Surrogate-model predictions

1. wurtzite GaN in P63mc, interstitial Be next to interstitial N: ML-predicted HSE06 pair binding energy (positive means attraction) for p-type limit, E_F = E_v -1.2 eV
2. monoclinic HfO2 in P2_1/c, Fe–O defect pair (Fe_i–O_i): ML-estimated HSE06 pair binding energy (positive means attraction) for (Fe_i-O_i)^-2 from Fe_i^0 + O_i^-2 0.36 eV